Calculated results with some random noise added

- zinc-blende GaAs, Se on the As sublattice next to Si occupying one Ga site: approximate HSE06 binding energy for E_F pinned at the valence band's top -0.31 eV
- rhombohedral LaAlO3, Mg at an Al site beside substitutional Mg on the Al sublattice: approximate HSE06 pair binding energy at total charge -2 -0.12 eV
- monoclinic HfO2 (space group P21/c), nearest-neighbor pair of a W_Hf substitution and a Ca_Hf substitution: approximate HSE06 binding energy (positive if they attract) (Ca_Hf(-2) + W_Hf(-1) → Ca_Hf–W_Hf(-3)) -0.77 eV
- α-quartz SiO2, nearest-neighbor pair of Ge replacing a Si atom and an As_Si substitution: approximate HSE06 defect-pair binding energy for As_Si(-1) + Ge_Si(0) → As_Si–Ge_Si(-1) -0.24 eV
- 3C-SiC (space group F-43m), complex of B replacing a Si atom and P replacing a Si atom: approximate HSE06 charge-neutral pair binding energy 2.17 eV
- alpha-Al2O3, Ca_Al substitution next to Ti substituting for Al: approximate HSE06 pair binding energy at total charge -2 -0.77 eV
- InGaZnO4 (space group P2/m), F on O's site next to Hf on In's site, an ordered alloy: approximate HSE06 charge-conserving binding energy for F_O(+1) + Hf_In(+1) → F_O–Hf_In(+2) -0.53 eV
- monoclinic Ga2O3, C_O-Hf_Ga pair: approximate HSE06 (remark: C_O–Hf_Ga(+5) may not be converged; the host may rearrange around C_O–Hf_Ga(+5)) complex binding energy for total charge +5 -1.88 eV
- zinc-blende CdTe, As-on-Te substitution and a single As atom replacing Te on neighbouring sites: approximate HSE06 binding energy with the Fermi level at the conduction band's bottom -0.25 eV
- 2H-MoS2 (space group P63/mmc), Nb substituting for Mo next to substitutional Se on the S site: approximate HSE06 neutral-state association energy -0.26 eV
- Hf0.5Zr0.5O2 in hafnia's polar orthorhombic form, with Hf and Zr in alternate (001) planes, N_O-Y_Zr complex: approximate HSE06 charge-conserving binding energy for N_O(+1) + Y_Zr(-1) → N_O–Y_Zr(0) -0.33 eV
- Ge-I, C_Ge-O_i pair: approximate HSE06 E_B (neutral) 0.33 eV
- bulk 2H-WS2, Cl at a site normally held by S as a nearest neighbour of substitutional Cl on the S site: approximate HSE06 binding energy (positive if they attract) (Cl_S(0) + Cl_S(0) → Cl_S–Cl_S(0)) 0.16 eV
- silicon, complex of substitutional indium on the silicon sublattice and a Fe_i interstitial: approximate HSE06 binding energy with pair and constituents neutral 1.38 eV
- β-Si3N4, 1NN complex of the Ge_Si substitutional defect with O substituting for N: approximate HSE06 (remark: the host may rearrange around Ge_Si–O_N(-3); some electrons of Ge_Si–O_N(-3) may be the host's own; the host may rearrange around O_N(-1)) stabilization energy of the pair in Ge_Si(-2) + O_N(-1) → Ge_Si–O_N(-3) 0.79 eV
- wurtzite ZnO, N on O's site next to Na on Zn's site: approximate HSE06 (remark: a level of Na_Zn may be missing) E_B (neutral) 0.87 eV